Crystal, Space group, Functional, Polaronic binding energy of a conduction electron [meV]
GdBi₃O₄Cl₄, No. 25, ML-DFT-r2SCAN, 77
InYS₃, No. 161, ML-DFT-r2SCAN, 43